Neural-network predictions for possibly hypothetical materials

ML-DFT (r2SCAN) run on Mn5FeSi7 (Cmcm) finished: maximum plasma frequency = 2.54 eV
ML-DFT (r2SCAN) run on Ag5 Se4 Y1 (Immm, #71) finished: electronic polarisability = 39.5 Å³ per formula unit